Output of a DFT surrogate.

ML-r²SCAN+rVV10 with HSE06 band edges gives monolayer phosphorene on Rh(111) (remark: this method failed a lab check) an n-type Schottky barrier of 0.48 eV.

ML-r²SCAN+rVV10 with HSE06 band edges gives the Au(111)–1L WSi₂N₄ interface (remark: this method failed a lab check) an n-type Schottky barrier of 1.56 eV.

ML-r²SCAN+rVV10 with HSE06 band edges gives the In(101)–1L Bi₂Te₃ interface (remark: this method failed a lab check) an n-type Schottky barrier of -0.78 eV.

ML-r²SCAN+rVV10 with HSE06 band edges predicts that the Sn(100)–1L Bi₂Te₃ interface (remark: this method failed a lab check) has an n-type Schottky barrier of -0.65 eV.

ML-r²SCAN+rVV10 with HSE06 band edges predicts that the Rh(110)–1L Sb₂Te₃ interface (remark: this method failed a lab check) has an n-type Schottky barrier of -0.08 eV.

ML-r²SCAN+rVV10 with HSE06 band edges predicts that the VTe₂–1L ZrS₂ interface (remark: this method failed a lab check) has an n-type Schottky barrier of 0.27 eV.

ML-r²SCAN+rVV10 with HSE06 band edges gives monolayer MoSi2N4 on RuO2(110) (remark: this method failed a lab check) an n-type Schottky barrier of 1.49 eV.

ML-r²SCAN+rVV10 with HSE06 band edges gives monolayer SnSe2 on V(110) (remark: this method failed a lab check) an n-type Schottky barrier of 0.58 eV.

ML-r²SCAN+rVV10 with HSE06 band edges predicts that monolayer α-In2Se3 (octahedral In down) on NbC(100) (remark: this method failed a lab check) has an n-type Schottky barrier of -0.53 eV.

ML-r²SCAN+rVV10 with HSE06 band edges gives the NbS₂–1L ZrNCl interface (remark: this method failed a lab check) an n-type Schottky barrier of 1.65 eV.

ML-r²SCAN+rVV10 with HSE06 band edges predicts that the TiS₂–1L MoTe₂ interface (remark: this method failed a lab check) has an n-type Schottky barrier of 1.42 eV.

ML-r²SCAN+rVV10 with HSE06 band edges predicts that monolayer α-In2Se3 (tetrahedral In down) on Al(110) (remark: this method failed a lab check) has an n-type Schottky barrier of 0.15 eV.